Properties predicted by machine learning (not calculations)

According to ML-r2SCAN+rVV10, Ba2LaRh (Cmcm) has a plasma frequency of 2.00 eV.
According to ML-DFT (r2SCAN), tetragonal intermetallic SrCu2Os(001) surface (P4/nmm) has a work function of 2.42 eV.
At the ML-r2SCAN with HSE06 band edges level, a HfSn/β-Ga2O3(010) Schottky junction (remark: this method failed a lab check) shows an electron barrier of 0.07 eV.
At the ML-r2SCAN+rVV10 level, monoclinic CsAg2ScS3 (cesium silver scandium sulfide) (P21/c) shows a hole mass of 1.04 m_e.
According to ML-DFT (r2SCAN), a (0001) slab of rhombohedral Ca3Y2Sb4 (calcium yttrium antimonide) (R3) has an ionization energy of 3.02 eV.
According to ML-hybrid DFT (HSE06), Ca on Zr's site in K2ZrSi3O9 (P63/m) (remark: further charges may be stable) has a transition level above valence band (0/-1) of 1.10 eV.
According to ML-DFT (r2SCAN), Y3Nb on amorphous HfO2 with 7 O/nm² between them (remark: a learned potential made the glass) has a unrelaxed work of separation of 3.49 J/m².
At the ML-DFT (r2SCAN) level, a dilute Zr dopant in cubic V (Im-3m) shows a heat of solution from its element of 1.18 eV.
According to ML-r2SCAN+U, monoclinic LiTl3Mo6W2O26 (C2) has a shear modulus of 17.9 GPa.
According to ML-DFT (r2SCAN), the a-SiO2/a-HfO2 interface with Ce–P oxide interlayer (cation ratio 50:50) (remark: a learned potential made the glass; this method failed a lab check; the HfO2 is largely crystalline) has a threshold shift of -0.584 V.
At the ML-DFT (r2SCAN) level, monoclinic intermetallic BaNiIn11 (C2/m) shows an energy of formation of -0.16 eV/atom.
At the ML-r2SCAN+rVV10 level, a (021) slab of monoclinic MgSiO2(TeO3) (C2/c) shows an ionization energy of 6.51 eV.
At the ML-DFT (r2SCAN) level, TiTe (P-1) shows a phonon-limited resistivity at 300 K of 137 μΩ cm.
According to ML-HSE06+SOC, a Ge/Al0.5625Ga0.4375As0.6875P0.125Sb0.1875 heterostructure grown on Si0.15625Ge0.84375(001) (remark: this method failed a lab check) has an electron barrier from the first layer into the second of 0.12 eV.
According to ML-DFT (r2SCAN), the crystalline Ta3WC4/a-HfO2 interface (remark: a learned potential made the glass) has a unrelaxed work of separation of 1.91 J/m².
According to ML-DFT (r2SCAN), a neutral Pt vacancy in La3Cu2Pt2Ge4 (Immm) (Pt-rich) has a defect formation energy of 2.21 eV.
At the ML-DFT (r2SCAN) level, orthorhombic AmSb3O9 (Cmcm) shows a hole mass of 10.9 m_e.
At the ML-DFT (r2SCAN) level, orthorhombic Cs2KNpO5 (cesium potassium neptunium oxide) (Immm) shows a shear modulus of 20.5 GPa.
At the ML-r2SCAN+rVV10 level, Fe(110) on YOF(0001) (rhombohedral oxyfluoride structure) (remark: this method failed a lab check) shows a work of separation of 0.56 J/m².
According to ML-r2SCAN+rVV10, amorphous P59Y41 oxide (remark: a learned potential made the glass) has a formation energy of -3.05 eV/atom.
According to ML-r2SCAN+rVV10, monoclinic Tl6Cd2Br3H7(10-3) surface (Pm) has a surface energy of 0.27 J/m2.
At the ML-DFT (r2SCAN) level, the (101) surface of Nb3Si (I-4) shows a surface energy of 2.42 J/m2.
According to ML-r2SCAN+rVV10 with HSE06 band edges, Tl_i in monoclinic CsTlCoCl4 (cesium thallium cobalt chloride) (P21/m) (in the growth that favours it most) (remark: further charges may be stable) has a formation energy with Fermi level in mid gap of 1.10 eV.
According to ML-DFT (r2SCAN), monoclinic C4H7NO4 (P21) (temperature: 300) has a mean lattice thermal conductivity with one isotope of each element at 300 K by the Boltzmann equation in r2SCAN of 1.81 W/(m K).
At the ML-r2SCAN+rVV10 level, monoclinic MnAs2Se4 (Cm) shows a mean lattice thermal conductivity with one isotope of each element at 300 K by the Boltzmann equation in r2SCAN of 1.45 W/(m K).
According to ML-HSE06+SOC, In0.8125Al0.125Ga0.0625As/In0.25Al0.75As0.75Sb0.25 on GaAs(001) (remark: this method failed a lab check) has a hole barrier from the first layer into the second of 0.05 eV.
According to ML-DFT (r2SCAN), a TaPd3/SiGe(110) Schottky junction has an interface energy of 0.23 J/m².
At the ML-r2SCAN with hybrid band edges level, a 1L WSe2 channel with an a-Pr2O3 dielectric (remark: a learned potential made the glass; this method failed a lab check; 4f levels left out) shows an electron barrier of 2.82 eV.
At the ML-r2SCAN+rVV10 with HSE06 band edges level, a hexagonal WC(10-10)/orthorhombic RuP2(101) Schottky contact (remark: this method failed a lab check) shows an electron barrier of 0.30 eV.
At the ML-r2SCAN+rVV10 level, Re(0001) on β-NaFeO2-structured LiGaO2(010) (remark: this method failed a lab check) shows a work of separation of 1.71 J/m².
At the ML-HSE06 with spin-orbit coupling where it matters, over all directions level, monoclinic C2H6N4S (C2/c) shows a mean electron mass of 2.8 m_e.
According to ML-r2SCAN+rVV10 with HSE06 band edges, cubic C(100) with a GaSe(0001) [P63/mmc] overlayer has a valence offset (film less substrate) of 0.90 eV.